Calculated results with some random noise added

Task: estimate the approximate HSE06 result for the Sn-on-Si substitution adjacent to a single N atom replacing Si in diamond cubic Si (space group Fd-3m).
Answer: ε(+1/0) above the valence band maximum 0.65 eV

Task: estimate the approximate HSE06 result for a gallium vacancy in In0.5Ga0.5As, with In and Ga in alternate (001) planes (the real alloy is mostly random) (remark: v_Ga can rearrange into a lower defect).
Answer: (-1/-2) level measured from the valence band maximum -0.27 eV

Task: estimate the approximate HSE06 result for Ga occupying one Hf site as a nearest neighbour of the Al-on-Zr substitution in HfZrO4 (space group Pc) (an ordered alloy) (remark: the host may rearrange around Al_Zr–Ga_Hf(+1); the host may rearrange around Ga_Hf(+1)).
Answer: fixed-charge binding energy (q = +1) 1.49 eV

Task: estimate the approximate HSE06 result for As on Si's site next to B on Si's site in 4H-SiC.
Answer: binding energy (positive if they attract) (As_Si(+1) + B_Si(-1) → As_Si–B_Si(0)) 0.73 eV

Task: estimate the approximate HSE06 result for one Ge atom in place of a host Zr atom paired with interstitial F at nearest-neighbour distance in monoclinic ZrO2 (space group P21/c) (remark: Ge_Zr–F_i can rearrange into a lower defect).
Answer: transition level above valence band (-1/-3) 3.37 eV

Q: What does approximate HSE06 give for the N_Se substitutional defect with the W monovacancy as its nearest neighbour in bulk 2H-WSe2 (remark: N_Se–v_W(0) is lower with its parts further apart)?
A: The binding energy with pair and constituents neutral is 0.37 eV.

Q: What does approximate HSE06 give for Si vacancy in zinc-blende SiGe (space group F-43m) (an ordered alloy)?
A: The transition level for -1/-2 relative to the VBM is 1.41 eV.

Task: estimate the approximate HSE06 result for a missing aluminum atom in wurtzite AlN (space group P63mc) (remark: v_Al can rearrange into a lower defect).
Answer: +1/0 level, VBM-referenced 1.1 eV